Within ML-r²SCAN+rVV10, the Ti₂N(111) (anti-rutile type)–Cu₃Au(111) interface is found to have an interfacial distance of 2.16 angstrom.
Y₂Ir₆CuB (R3̄m) was studied in ML-r2SCAN, where its Im ε_inter at ħω = 0.75 eV equals 63.
Mg₄PdZn₃ (P4/mmm) was studied in ML-r2SCAN, where its N(EF) equals 0.275 per eV per atom.
BaCaMg2Sn2 (P-3m1) was studied in ML-r2SCAN, where its elastic anisotropy (universal index) equals 0.50.
Within ML-r2SCAN, Ga₃Si₁₀As₉N₈O₃₅ (Cc) is found to have a hole polaron binding energy of 425 meV.
Within ML-r²SCAN+U, RbVCo2O4F4 (C2/m) is found to have a volume dependence of the magnetic moment, ∂ln m/∂ln V of 0.06.
Within ML-r²SCAN+rVV10, MoWSeSO₂ (Pm) (evaluated at temperature T = 300 K) is found to have a c-axis phonon thermal conductivity kph of 4.2 W/m·K.
Within ML-DD-r²SCANH with spin-orbit coupling, Mg₃Zn₂Cd₄S₉ (P4/m) is found to have an excess of the smallest direct bandgap over the fundamental bandgap at the DD-r2SCANH level of 0.000 eV.